# Predictions of a model fitted to DFT for materials that may not exist

| crystal | functional | remark | result |
|---|---|---|---|
| Co₈Mo₅₁Ni₄₁ metallic glass | ML-DFT (r2SCAN) | a learned potential made the glass; the modulus is about 15% above a fully relaxed glass's | Young's modulus 162 GPa |
| TiAl(101)/GeSe(100) | ML-r²SCAN+rVV10 with HSE06 band edges | this method failed a lab check | electron barrier 0.43 eV |